Machine-learning estimates, not calculations

At the ML-estimated hybrid DFT (HSE06) level, Co in an interstitial position adjacent to a Se-for-O substitution in monoclinic hafnia (space group P2<sub>1</sub>/c, #14) (remark: shallow levels aren't counted) shows an ε(+3/+4) − E<sub>v</sub> of 1.24 eV.
According to estimated hybrid DFT (HSE06), a K-for-Al substitution adjacent to a K-for-Al substitution in w-aluminum nitride (remark: shallow levels aren't counted) has an ε(−4/−3) − E<sub>v</sub> of 3.15 eV.